Task: estimate the ML-r2SCAN result for NiGe<sub>3</sub>Cu<sub>2</sub> (P4/mmm).
Answer: resistivity–mean free path product (ρλ) 9.0 ×10⁻¹⁶ Ω m²

Q: What does ML-r2SCAN give for Sn<sub>2</sub>FeSc<sub>6</sub> (P-62m)?
A: The resistivity–mean free path product (ρλ) is 56.1 ×10⁻¹⁶ Ω m².